| Crystal | Theory | Remark | Result |
|---|---|---|---|
| Si₀.₅₃Al₀.₄₁La₀.₀₆O₁.₃₅N₀.₂₈ glass | ML-HSE06 hybrid DFT | a learned potential made the glass | predicted energy gap including band tails 4.64 eV |
| amorphous Si69Sc21Al10 oxynitride with 21% N | ML-HSE06 hybrid DFT | a learned potential made the glass | predicted energy gap including band tails 4.51 eV |
| amorphous Si51Al23Sc19Ti7 oxide | ML-HSE06 hybrid DFT | a learned potential made the glass | predicted energy gap including band tails 4.85 eV |
| amorphous Sb22Ge11Se45S22 | ML-HSE06 hybrid DFT | a learned potential made the glass | predicted bandgap without tail states 2.19 eV |